Values estimated by a neural network (not calculations):

1. MgHgSi2P4 in I-4, P vacancy, in the growth that favours it most: ML-r2SCAN with HSE06 band edges (remark: further charges may be stable) E_f(q = +1, EF = E_VBM) 1.54 eV
2. Y2GeO4F2 in Pnma, S on F's site, in the growth that favours it most: ML-r2SCAN with HSE06 band edges (remark: further charges may be stable) E_f(q = +1, EF = E_VBM) 0.41 eV